TiCdBi2 [Amm2]
functional: ML-DFT-r2SCAN
sunlight absorbed by an opaque piece: 42.1 %